Approximate values: calculated results with some random noise added.

At the approximate r2SCAN meta-GGA level, the lowest energy found relative to the nearest-neighbour configuration for defects 3.4 Å apart in charge state -1 for C on O's site next to Si on Ga's site in β-Ga2O3 (C2/m) is 0.2 eV.
If approximate HSE06 hybrid DFT is used for the Au-Na pair (Au_Si–Na_i) in diamond cubic Si, the resulting association energy for neutral pair from neutral constituents (positive means attraction) is about 1.44 eV.
For a system consisting of Fe on Ga's site next to a vacancy of Ga in wurtzite GaN (P63mc), the approximate HSE06 hybrid DFT association energy for Fermi level at the valence band maximum (positive means attraction) is about 0.59 eV.
The predicted energy at the top of the highest solute-atom jump for vacancy-mediated Zr diffusion on the Ni sublattice in fcc Ni, using approximate r2SCAN meta-GGA, is 0.08 eV.
